Output of a DFT surrogate for known or invented materials (not calculations)

| formula | space group | theory | interband ε<sub>2</sub> at 1.25 eV |
|---|---|---|---|
| tetragonal AlInAu<sub>2</sub>Ca | #129 | ML-r²SCAN | 27 |
| hexagonal TiSi<sub>4</sub>Sb<sub>8</sub>Rh<sub>3</sub>Au<sub>2</sub> | #189 | ML-r²SCAN | 27 |
| tetragonal PtMoAg<sub>2</sub>Cr<sub>4</sub>Mg<sub>10</sub> | #123 | ML-r²SCAN | 35 |
| trigonal SnLa<sub>4</sub>S<sub>4</sub> | #150 | ML-r²SCAN+rVV10 | 9 |
| NiMg4Al | Pmma | ML-r²SCAN | 45 |
| rhombohedral CaIr<sub>3</sub> | #167 | ML-r²SCAN | 47 |
| tetragonal ZnCu<sub>4</sub>Sr<sub>2</sub>Ge<sub>3</sub> | #115 | ML-r²SCAN | 22 |
| hexagonal PtNi<sub>5</sub> | #189 | ML-r²SCAN | 36 |
| tetragonal CuAuSr<sub>2</sub> | #100 | ML-r²SCAN | 17 |
| tetragonal PdTiHf<sub>2</sub>C | #123 | ML-r²SCAN | 22 |
| trigonal Bi<sub>2</sub>Cu<sub>2</sub>LaBa | #164 | ML-r²SCAN+rVV10 | 10 |
| tetragonal GaZn<sub>4</sub>Rh<sub>5</sub> | #123 | ML-r²SCAN | 11 |